Properties predicted by machine learning for materials that may not exist (not calculations)

GaSbS₃ in #14 by ML-r2SCAN and r2SCAN+rVV10 → electronic permittivity 6.79
Cr2In2BiAsO12 in Cmm2 by ML-HSE → electronic permittivity 5.92
Ca₃Pd₃(BO₃)₄ in #220 by ML-r2SCAN and r2SCAN+rVV10 → electronic permittivity 4.10
BeGa₇Cu₈WO₂₂ in #2 by ML-r²SCAN → electronic permittivity by r2SCAN 5.40